Learned estimates of DFT results for real and hypothetical materials.

1. CaMgIn12Ge2 (P4/mmm): ML-r²SCAN plasma frequency 6.41 eV
2. a-W<sub>14</sub>Ti<sub>7.7</sub>Si<sub>6.9</sub>O<sub>71.3</sub>: ML-r2SCAN with HSE06's shift (remark: a learned potential made the glass; this method failed a lab check) predicted Tauc gap 4.16 eV
3. SrV<sub>2</sub>S<sub>6</sub> (C2/m, monoclinic): ML-r2SCAN+rVV10 shear modulus 13.8 GPa
4. amorphous As84Al16 oxynitride with 7% N: an ML model of a learned potential density 3.53 g/cm³
5. GaVO<sub>4</sub> (gallium vanadate) (P-1, triclinic), (010) surface plane: ML-r²SCAN ionization potential 7.78 eV
6. Pb(001) on ScPO4(100) (zircon structure): ML-r2SCAN+rVV10 (remark: this method failed a lab check) work of separation 0.35 J/m²
7. Ca4Mg2Zn3Ni2 (Amm2): ML-r²SCAN resistivity at 300 K 23.9 μΩ cm
8. antimony(0001)/ML bismuth oxybromide: ML-r2SCAN+rVV10 with HSE06 band edges (remark: this method failed a lab check) electron barrier -0.19 eV
9. Sc<sub>4</sub>Ge<sub>3</sub>O<sub>12</sub> (I-43d, cubic): ML-r²SCAN mean linear thermal expansion at 300 K 6.2 ppm/K
10. FeSiBP metallic glass (atomic ratio Fe:Si:B:P = 84:3:9:4): ML-r²SCAN (remark: a learned potential made the glass) formation energy 0.02 eV/atom
11. Sc<sub>2</sub>AuSn<sub>6</sub> (P-3m1, trigonal): ML-r²SCAN plasma frequency 4.35 eV
12. Al<sub>9</sub>Co<sub>4</sub>Ru<sub>2</sub> (I4/mmm, tetragonal): ML-r²SCAN (remark: without LO-TO splitting) top optical phonon 445 cm⁻¹
13. Ca<sub>4</sub>Ta<sub>3</sub>CrO<sub>14</sub> (P4/mmm, tetragonal): ML-r2SCAN+U energy of formation -3.14 eV per atom
14. (0001)-oriented Cs<sub>2</sub>MgSi surface (P6<sub>3</sub>/mmc, hexagonal): ML-r²SCAN ionization potential 1.45 eV
15. (001)-oriented Zn<sub>3</sub>GaN<sub>3</sub> surface (P2/m, monoclinic): ML-r²SCAN ionization potential 4.05 eV
16. TiRuAs (P-62m), (10-11) surface: ML-r2SCAN+rVV10 work function 4.05 eV
17. Sr<sub>4</sub>MgTl<sub>4</sub>Ag<sub>7</sub> (P-3m1, trigonal): ML-r²SCAN resistivity at 300 K 37.5 μΩ cm
18. MgInGa4Au6 (P21/m), neutral Ga vacancy, Ga-rich: ML-r²SCAN defect formation energy 0.57 eV
19. Au (gold) (Fm-3m, cubic), Hf at infinite dilution: ML-r²SCAN heat of solution from its element -1.80 eV
20. tetragonal Ba<sub>3</sub>In<sub>2</sub>O<sub>6</sub>(001)/tetragonal SrAu<sub>2</sub>O<sub>4</sub>(100): ML-r2SCAN+rVV10 with HSE06 band edges valence offset (film less substrate) 0.51 eV
21. Mg<sub>8</sub>Cu<sub>4</sub>B (Fd-3m, cubic), neutral magnesium-site vacancy, at the Mg-rich extreme: ML-r²SCAN defect formation energy 1.14 eV
22. Rb<sub>3</sub>CuRe<sub>4</sub>V<sub>4</sub>O<sub>24</sub> (P1, triclinic): ML-r²SCAN shear modulus 16.4 GPa
23. Ac<sub>3</sub>AgSiS<sub>7</sub> (P6<sub>3</sub>, hexagonal), lanthanum atom occupying an actinium lattice site: ML-r2SCAN with HSE06 band edges (remark: further charges may be stable) transition level above valence band (+1/0) 0.17 eV
24. C6H8N2O2 (P21/c): ML-r2SCAN+rVV10 shear modulus 7.5 GPa